Machine-learning estimates, not calculations

- Pm-3m Fe4N(100)/I41/a SrMoO4(001): estimated r2SCAN+rVV10 (remark: this method failed a lab check: work of separation) work per unit area to separate the interface into two free surfaces 1.5 J/m²
- Fd-3m YIr2(110)/P63/mmc Tl(0001): estimated r2SCAN+rVV10 work per unit area to separate the interface into two free surfaces 2.28 J/m²
- Pm-3m TiRe(100)/Cmcm TaB(001): estimated r2SCAN+rVV10 work per unit area to separate the interface into two free surfaces 6.33 J/m²
- P4/nmm TaMoN(001)/I4/mmm In(001): estimated r2SCAN+rVV10 work per unit area to separate the interface into two free surfaces 1.18 J/m²
- Pm-3m PdCu3(110)/Fm-3m Ir(111): estimated r2SCAN+rVV10 work per unit area to separate the interface into two free surfaces 3.83 J/m²
- R3m NiS(11-20)/I-42d ZnCN2(110): estimated r2SCAN+rVV10 (remark: this method failed a lab check: work of separation) work per unit area to separate the interface into two free surfaces 0.43 J/m²
- Fm-3m HfC(100)/P63/mmc Os(0001): estimated r2SCAN+rVV10 work per unit area to separate the interface into two free surfaces 3.57 J/m²
- Fm-3m Cu(100)/R-3m Bi(0001): estimated r2SCAN+rVV10 work per unit area to separate the interface into two free surfaces 1.21 J/m²
- Pm-3m MgAu(111)/P63/mmc MoSe2(0001): estimated r2SCAN+rVV10 (remark: this method failed a lab check: work of separation) work per unit area to separate the interface into two free surfaces 0.67 J/m²
- Im-3m Ir3Ge7(100) on Fd-3m NdMg2(100): estimated r2SCAN+rVV10 work per unit area to separate the interface into two free surfaces 2.75 J/m²
- R-3m NaLuS2(10-14)/Pnma YScO3(100): estimated r2SCAN+rVV10 work per unit area to separate the interface into two free surfaces 1.13 J/m²
- Fm-3m PbSe(110)/I-42d CuInTe2(110): estimated r2SCAN+rVV10 work per unit area to separate the interface into two free surfaces 0.76 J/m²
- Pt(001)/SnO2-ended BaSnO3(001) (cubic perovskite type): estimated r2SCAN+rVV10 (remark: this method failed a lab check: a work of adhesion's change between two substrates) reversible work per unit area to separate the interface into two free surfaces 1.96 J/m²
- Cmc21 HfGeTe4(010)/P4mm BaTiO3(110): estimated r2SCAN+rVV10 work per unit area to separate the interface into two free surfaces 0.4 J/m²
- Im-3m Cs(110)/Cmcm CsCuO(100): estimated r2SCAN+rVV10 (remark: this method failed a lab check: work of separation) work per unit area to separate the interface into two free surfaces 0.37 J/m²
- Pnma Cr3C2(101)/P42/mnm IrO2(100): estimated r2SCAN+rVV10 work per unit area to separate the interface into two free surfaces 3.82 J/m²
- Pm-3m YPt3(110)/Im-3m Fe(100): estimated r2SCAN+rVV10 work per unit area to separate the interface into two free surfaces 3.99 J/m²
- Pm-3m TmTl(110) on P4/mmm PdHg(110): estimated r2SCAN+rVV10 work per unit area to separate the interface into two free surfaces 2.23 J/m²
- P63/mmc Ru(0001)/Fm-3m ThSe(100): estimated r2SCAN+rVV10 work per unit area to separate the interface into two free surfaces 2.73 J/m²
- Im-3m Ta(110)/Pmmn Cu3Al(001): estimated r2SCAN+rVV10 work per unit area to separate the interface into two free surfaces 3.88 J/m²
- Li(110) on NaF(001) (rock salt structure): estimated r2SCAN+rVV10 (remark: this method failed a lab check: a work of adhesion's change between two substrates) reversible work per unit area to separate the interface into two free surfaces 0.5 J/m²
- Pnma PdSi(011)/Fm-3m K2S(110): estimated r2SCAN+rVV10 (remark: this method failed a lab check: work of separation) work per unit area to separate the interface into two free surfaces 1.03 J/m²
- C2/m Pt3Si(10-1) on P2/c YTaO4(001): estimated r2SCAN+rVV10 (remark: this method failed a lab check: work of separation) work per unit area to separate the interface into two free surfaces 1.21 J/m²
- V(110)/AlF3(01−12) (rhombohedral trifluoride type): estimated r2SCAN+rVV10 (remark: this method failed a lab check: a work of adhesion's change between two substrates) reversible work per unit area to separate the interface into two free surfaces 1 J/m²
- P63/mmc Pt2B(0001)/Fm-3m LaMg3(110): estimated r2SCAN+rVV10 work per unit area to separate the interface into two free surfaces 3.83 J/m²
- Fm-3m Ag(100)/Fd-3m LaNi2(110): estimated r2SCAN+rVV10 work per unit area to separate the interface into two free surfaces 2.32 J/m²
- Pm-3m LaMg(100)/Fd-3m SrPd2(110): estimated r2SCAN+rVV10 work per unit area to separate the interface into two free surfaces 2.76 J/m²
- I4/mcm TlInSe2(100) on I-42m Cu2HgGeS4(110): estimated r2SCAN+rVV10 work per unit area to separate the interface into two free surfaces 0.32 J/m²
- P63/mcm Hf5Si3(10-10)/I4/m Zr5Te4(100): estimated r2SCAN+rVV10 work per unit area to separate the interface into two free surfaces 1.76 J/m²
- P4/mbm Hf3Si2(110)/P-4m2 AlInAs2(100) [zincblende (110)]: estimated r2SCAN+rVV10 (remark: this method failed a lab check: work of separation) work per unit area to separate the interface into two free surfaces 2.59 J/m²
- Fm-3m Ac(111) on P63/mmc Al5C3N(0001): estimated r2SCAN+rVV10 (remark: this method failed a lab check: work of separation) work per unit area to separate the interface into two free surfaces 1.17 J/m²
- Cu3Au(111)/Nb2O5(111) (B-type pentoxide type): estimated r2SCAN+rVV10 (remark: this method failed a lab check: a work of adhesion's change between two substrates) reversible work per unit area to separate the interface into two free surfaces 0.89 J/m²